Learned estimates of DFT results for possibly hypothetical materials (not simulated directly):

monolayer α-In2Se3 (octahedral In down)/NiSi2(110) interface | ML-r²SCAN+rVV10 | work per unit area to rigidly separate the interface 0.71 J m⁻²